Machine-learning estimates, not calculations

Q: What does ML-predicted HSE06 give for Cl on O's site next to Y on Al's site in theta-Al2O3?
A: The energy released by the reaction Cl_O(-1) + Y_Al(0) → Cl_O–Y_Al(-1) is 0.49 eV.

Task: estimate the ML-HSE06 result for the Ag_Cd-As_Te pair in zinc-blende CdTe (F-43m).
Answer: binding energy in the neutral charge state 0.64 eV

Q: What does ML-estimated HSE06 give for B on the Si sublattice in the first coordination shell of Cr at an interstitial site in α-quartz SiO2?
A: The binding energy of the neutral pair is 4.81 eV.

Task: estimate the ML-estimated HSE06 result for La on Hf's site next to Mo on Hf's site in HfO2 (Pca21) (remark: shallow levels aren't counted).
Answer: transition level above valence band (+1/0) 2.92 eV

Task: estimate the ML-r2SCAN result for Cl migration by the vacancy mechanism in In2O3 (Ia-3) (bixbyite, on O's site, paired with a vacancy of O, charge +1).
Answer: migration energy 2.62 eV

Q: What does ML-predicted HSE06 give for a nearest-neighbor pair of interstitial Ni and Li on the Ga site in hexagonal GaN (remark: shallow levels aren't counted)?
A: The -1/-2 level below the conduction band minimum is 0.02 eV.

Task: estimate the estimated HSE06 result for indium at a strontium site paired with zirconium at a titanium site in tetragonal SrTiO3 (I4/mcm).
Answer: binding energy in the neutral charge state -0.09 eV

Q: What does estimated HSE06 give for the nearest-neighbour pair of Cd substituting for Ga and interstitial Ni in beta-Ga2O3 (C2/m)?
A: The binding energy with the Fermi level at mid-gap is 1.15 eV.